Estimates, from a fitted model

For each compound: ML-estimated band gap [eV]; ML-estimated highest phonon frequency [cm⁻¹]; ML-estimated enthalpy of formation [eV/atom]; ML-estimated thermal conductivity [W/(cm K)]; ML-estimated average volume per atom [Å³]
AlHgAgTe3 (Cm) 1.19 330 -0.34 0.0056 30.7
Cd₀.₈₉Ca₀.₁₁S 2.58 320 -0.92 0.0331 25.0
Cu₂NiSnO₄ 1.82 700 -1.22 0.0460 12.12
NaGeSb 0.57 230 -0.25 0.0210 27.6
Ba₃Sn₁.₀₄Bi₁.₉₆Se₈ 0.91 220 -1.20 0.00407 30.6
LiCdAs (F-43m) 0.62 260 -0.55 0.0455 20.3
Cr₄Zn₃P₆O₂₄ 3.14 1200 -2.40 0.0375 10.98
AgAs0.03P2.97S5 2.04 590 -0.22 0.0149 21.3